Estimated by a model fitted to DFT

ML-r2SCAN+rVV10 predicts that hexagonal TiB2(0001)/cubic Ir(110) has a work of separation of 6.86 J/m².

ML-r2SCAN+rVV10 gives η′-Cu6Sn5(001)/NaTl-type LiGa(111) a work of separation of 1.49 J/m².

ML-r2SCAN+rVV10 predicts that InSe(0001) (P63/mmc)/hexagonal TlInS2(0001) has a work of separation of 0.24 J/m².

ML-r2SCAN+rVV10 gives Fm-3m Ag(100) on P41212 Ti5Si4(001) a work of separation of 2.48 J/m².

ML-r2SCAN+rVV10 gives body-centered tetragonal In(110)/orthorhombic Ti3B4(001) a work of separation of 2.12 J/m².

ML-r2SCAN+rVV10 predicts that pyrochlore Gd2Ti2O7(100)/scheelite CaWO4(001) has a work of separation of 1.21 J/m².

ML-r2SCAN+rVV10 gives cubic LuMg(110)/CsCl-type HoHg(111) a work of separation of 2.21 J/m².

ML-r2SCAN+rVV10 predicts that cubic CdS(100)/defect chalcopyrite ZnIn2Se4(100) has a work of separation of 0.99 J/m².

ML-r2SCAN+rVV10 gives Ga(010) on BaO-ended BaZrO3(001) (cubic perovskite structure) (remark: this method failed a lab check: a work of adhesion's change between two substrates) a work of separation of 0.83 J/m².

ML-r2SCAN+rVV10 gives F-43m CdS(110) on I-4 Cu2ZnGeTe4(100) a work of separation of 0.48 J/m².

ML-r2SCAN+rVV10 predicts that trigonal TiTe2(0001)/L12 NbRh3(100) has a work of separation of 1.95 J/m².

ML-r2SCAN+rVV10 predicts that fluorite-type PtIn2(111)/tetragonal BaTe3(101) (remark: this method failed a lab check: work of separation) has a work of separation of 0.96 J/m².